Rough figures, taken from calculations and perturbed at random

| Compound | Space group | Case | Theory | Remark | Result |
|---|---|---|---|---|---|
| cubic In2O3 | - | Mg_In-Si_In pair | approximate HSE06 | - | binding energy (attraction positive) for Mg_In(0) + Si_In(+1) → Mg_In–Si_In(+1) 0.78 eV |
| zircon-type HfSiO4 | - | complex of substitutional F on the O sublattice and P at a Si site | approximate HSE06 | - | pair binding energy (F_O(+1) + P_Si(+1) → F_O–P_Si(+2)) -0.85 eV |
| HfZrO4 | Pc | La occupying one Hf site immediately neighbouring a single Y atom replacing Hf, an ordered alloy | approximate HSE06 | - | reaction energy gain for La_Hf(-1) + Y_Hf(-1) → La_Hf–Y_Hf(-2) -0.26 eV |
| m-HfO2 | - | 1NN complex of Si substituting for Hf with Ta substituting for Hf | approximate HSE06 | - | binding energy for all-neutral constituents 0.63 eV |
| zinc-blende GaSb | - | Cr interstitial, q = +1, unpaired electrons: 5 | approximate HSE06 | - | long-range migration barrier (in all three dimensions) 0.52 eV |
| hexagonal La2O3 | - | Hf_La-Hf_La pair | approximate HSE06 | a level of Hf_La(0) may be missing | binding energy, neutral complex from neutral partners 0.54 eV |
| 4H-SiC | - | P occupying one Si site immediately neighbouring N at a site normally held by C | approximate HSE06 | - | binding energy (positive if they attract) (between neutral defects) 1.24 eV |
| quartz-type GeO2 | - | Cl interstitial with charge +1 | approximate HSE06 | - | rate-limiting migration barrier (along [0 0 1]) 0.97 eV |